a-Si<sub>0.57</sub>Al<sub>0.43</sub>O<sub>0.353</sub>N<sub>0.955</sub> by ML-DFT-r2SCAN (remark: a learned potential made the glass) → static dielectric constant ε<sub>0</sub> 9
amorphous 80.2HfO<sub>2</sub>–12.6Ga<sub>2</sub>O<sub>3</sub>–7.2Y<sub>2</sub>O<sub>3</sub> (mol%) by ML-DFT-r2SCAN (remark: a learned potential made the glass) → static dielectric constant ε<sub>0</sub> 18
amorphous 33.3Al<sub>2</sub>O<sub>3</sub>–41.3SiO<sub>2</sub>–13.3GeO<sub>2</sub>–12HfO<sub>2</sub> (mol%) by ML-DFT-r2SCAN (remark: a learned potential made the glass) → static dielectric constant ε<sub>0</sub> 7.4
amorphous Si56B29Zn15 oxynitride with 6% N by ML-DFT-r2SCAN (remark: a learned potential made the glass) → static dielectric constant ε<sub>0</sub> 4.8
amorphous As34Se12Zr12Te42 by ML-DFT-r2SCAN (remark: a learned potential made the glass) → static dielectric constant ε<sub>0</sub> 21
a-Mo<sub>26</sub>P<sub>74</sub> by ML-DFT-r2SCAN (remark: a learned potential made the glass) → static dielectric constant ε<sub>0</sub> 18
a-Hf<sub>0.62</sub>Zr<sub>0.38</sub>O<sub>0.8</sub>N<sub>0.8</sub> by ML-DFT-r2SCAN (remark: a learned potential made the glass) → static dielectric constant ε<sub>0</sub> 27
amorphous 42.9Ta<sub>2</sub>O<sub>5</sub>–32.9ZrO<sub>2</sub>–24.3GeO<sub>2</sub> (mol%) by ML-DFT-r2SCAN (remark: a learned potential made the glass) → static dielectric constant ε<sub>0</sub> 17
a-Si<sub>0.67</sub>Zr<sub>0.17</sub>Al<sub>0.16</sub>O<sub>0.443</sub>N<sub>0.985</sub> by ML-DFT-r2SCAN (remark: a learned potential made the glass) → static dielectric constant ε<sub>0</sub> 11
amorphous 71.8SiO<sub>2</sub>–28.2Y<sub>2</sub>O<sub>3</sub> (mol%) by ML-DFT-r2SCAN (remark: a learned potential made the glass) → static dielectric constant ε<sub>0</sub> 10
amorphous Te50Zr36Hf8Zn6 oxide by ML-DFT-r2SCAN (remark: a learned potential made the glass) → static dielectric constant ε<sub>0</sub> 18
amorphous 59MgO–33SiO<sub>2</sub>–8ZrO<sub>2</sub> (mol%) by ML-DFT-r2SCAN (remark: a learned potential made the glass) → static dielectric constant ε<sub>0</sub> 9
amorphous 80.4ZrO<sub>2</sub>–16.5TiO<sub>2</sub>–3.1Ta<sub>2</sub>O<sub>5</sub> (mol%) by ML-DFT-r2SCAN (remark: a learned potential made the glass) → static dielectric constant ε<sub>0</sub> 24
a-Nb–Hf–Zr–O–N (23.3 at.% Nb, 4.9 at.% Hf, 2.4 at.% Zr, 62.4 at.% O and 6.9 at.% N) by ML-DFT-r2SCAN (remark: a learned potential made the glass) → static dielectric constant ε<sub>0</sub> 25
amorphous Si63Te37 by ML-DFT-r2SCAN (remark: a learned potential made the glass) → static dielectric constant ε<sub>0</sub> 13
amorphous Si44B24Ti19La13 oxide by ML-DFT-r2SCAN (remark: a learned potential made the glass) → static dielectric constant ε<sub>0</sub> 8